Estimates for ideal, clean interfaces

Crystal & Functional & Interface separation energy [J m⁻²] \\
\hline
hexagonal Nb3Se4(10-10)/rhombohedral Pt2Te3(0001) interface & ML-predicted r2SCAN+rVV10 & 0.85 \\